Estimated by a model fitted to DFT

According to ML-r2SCAN+rVV10, P-3m1 HfTe2(0001) on I4/mmm Pt2Si(112) has an ideal work of separation of 0.7 J/m².